Properties predicted by machine learning.

Ca9As2S6 [Pnma] by ML-r2SCAN → predicted band gap 1.23 eV
Pt(111) on W2C(101) (ζ-Fe2N structure) by ML-r2SCAN+rVV10 (remark: this method failed a lab check) → work of separation 4.42 J/m²
tetragonal SrS2 (001)/cubic BaSnO3 (110) by ML-r2SCAN+rVV10 (remark: this method failed a lab check) → work of separation 1.57 J/m²
TiVS2 [P6_3/mmc, hexagonal] by ML-HSE06 → predicted band gap 0.06 eV
Ba4FeSn3Sb4O24 [I4_122, tetragonal] by ML-r2SCAN+U → electron effective mass 6.5 electron masses
film of Tl3Pt on amorphous Al2O3 by ML-r2SCAN (remark: a learned potential made the glass; this method failed a lab check) → effective work function 3.81 eV
Au5InGe [P4/mmm, tetragonal] by ML-r2SCAN, from the Fermi surface → mean plasma frequency 7.38 eV
Al2Fe3Rh6Au [Pmmm, orthorhombic] by ML-r2SCAN → predicted band gap 0.00 eV